Surrogate-model predictions (not calculations)

ML-r2SCAN+rVV10 with HSE06 band edges run on orthorhombic ScSbTe3 (Pnma), Sn_Sb, under the most favorable growth conditions for the defect (remark: further charges may be stable) finished: defect formation enthalpy with the Fermi energy at midgap = 0.0 eV